Source of all values: a machine-learned model estimating the named method's output, not calculations or measurements. Some random noise has been added.

For the Au(001)/zircon-type HfSiO4(100) junction incorporating 6.4e14 atoms/cm² of O (remark: not checked against measurements), the work of adhesion (energy per area to part the interface into relaxed surfaces, leaving the impurity where the energy is lower) expected from ML-predicted r2SCAN is about 0.7 J/m2.
Density functional theory with ML-predicted r2SCAN puts the work of separation (relaxed separated slabs minus the joined interface, per unit area, with the impurity on its preferred side) for the Na(110)/B-ended aluminium diboride-type TiB2(0001) interface with 14.0 O atoms per square nanometre (remark: not checked against measurements) at 2.9 J/m².
Note that the ML-predicted r2SCAN film-substrate work of separation (including relaxation, with the impurity remaining on the surface where it is more stable) for Co(0001) on baddeleyite-type ZrO2(001) with 11.2 atoms/nm² of F where the two meet (remark: not checked against measurements) is 1.41 J/m².
In this work, the impurity-modified work of separation for the Bi(0001)/ZrO2(001) (baddeleyite structure) boundary decorated with Al at 7.5 atoms per nm² (remark: not checked against measurements) at the ML-predicted r2SCAN level is 0.75 J/m2.
In this work, the interfacial dopant segregation energy for Nb at an interstitial site at the junction of Sc5Si3 and Si(111) (remark: an idealized interface) at the ML-predicted r2SCAN level is -2.05 eV.
What does ML-predicted HSE06 give for the defect binding energy (pair and separate parts all uncharged, positive means bound) of the defect formed when an empty Si lattice site captures one Pt atom in an interstitial position in SiGe? 3.52 eV.
The ML-predicted HSE06 number for the trapping energy (energy released when the neutral cluster binds one more neutral interstitial) of interstitial Nb held at a cluster of four Sn substituted next to a vacancy in silicon is 1.32 eV.
If ML-predicted HSE06 is used for the nearest-neighbour configuration of a single Cu atom replacing Si and B substituting for Si in SiGe, ordered as zinc blende (the real alloy is random), the resulting neutral-state binding energy is 0.90 eV.
Turning to the As3V complex in silicon after capturing a single S interstitial, the ML-predicted HSE06 attachment energy (one extra neutral interstitial joining a neutral cluster, positive if bound) amounts to 2.1 eV.
